# Machine-learning estimates for known or invented materials (not simulated directly)

[ML-r²SCAN] Ca5Cu10Rh2Au (Immm): predicted energy gap = 0.00 eV